Approximate values from a learned model for known or invented materials (not calculations).

[ML-r²SCAN+rVV10] amorphous Ge34.5Y4.4Te1.2O23.3N36.5 (remark: a learned potential made the glass): volumetric mass density = 4.88 g/cc
[ML-r²SCAN+rVV10] amorphous Bi80Se20 oxide (remark: a learned potential made the glass): volumetric mass density = 7.75 g/cc
[ML-r²SCAN+rVV10] amorphous Sn19Zn19Zr1.6O60.3 (remark: a learned potential made the glass): volumetric mass density = 6.21 g/cc
[ML-r²SCAN+rVV10] amorphous In14.8Sn9.2W8.9O67.2 (remark: a learned potential made the glass): volumetric mass density = 6.77 g/cc
[ML-r²SCAN+rVV10] amorphous Pb38.6La5.2Si3.3O52.9 (remark: a learned potential made the glass): volumetric mass density = 7.64 g/cc
[ML-r²SCAN+rVV10] amorphous La24.1Si8.4Y5.7O61.7 (remark: a learned potential made the glass): volumetric mass density = 5.50 g/cc
[ML-r²SCAN+rVV10] amorphous GeSe (atomic ratio Ge:Se = 8:92) (remark: a learned potential made the glass): volumetric mass density = 4.18 g/cc
[ML-r²SCAN+rVV10] amorphous Si71Zn15Co14 oxide (remark: a learned potential made the glass): volumetric mass density = 2.79 g/cc